Calculated results with some random noise added

monoclinic HfO2 (P21/c), Sn_Hf-Sc_Hf pair | approximate HSE | complex binding energy ((Sc_Hf–Sn_Hf)′ formed from Sc_Hf′ + Sn_Hf^{×}, > 0 is attractive) -0.04 eV
Si, C_i-N_Si pair | approximate HSE | complex binding energy ((N_Si–C_i)^{×} formed from N_Si^{×} + C_i^{×}, > 0 is attractive) 3.36 eV